| compound | theory | remark | work of separation W_sep [J m-2] |
|---|---|---|---|
| film of fcc Cu(111) on cubic Ge(100), lattice match 3 | ML-r2SCAN+rVV10 | this method failed a lab check | 2.2 |